# Surrogate-model predictions for materials that may not exist

Task: estimate the ML-r2SCAN result for tetragonal Ca₂Pd₅As₂ (No. 123).
Answer: interband contribution to ε2 at 0.5 eV 42.2